Neural-network predictions for known or invented materials:

[ML-r²SCAN+U] orthorhombic LuMo2O5 (lutetium molybdenum oxide) (space group Pbam, #55): distance to the next conduction band of its spin = 0.0 eV
[ML-DFT-r2SCAN] rhombohedral FeRh4Ge2 (iron rhodium germanide) (space group R-3m, #166): resistivity times mean free path along worst axis = 27 ×10⁻¹⁶ Ω m²